Learned estimates of DFT results for materials that may not exist (not first-principles results):

Formula; Symmetry; Theory; Result
Bi2O9W2; #2; ML-DFT (r2SCAN); modulus of elasticity 107 GPa
SiSe3O; #144; ML-r2SCAN+rVV10; mean atomic volume 25.3 A^3/atom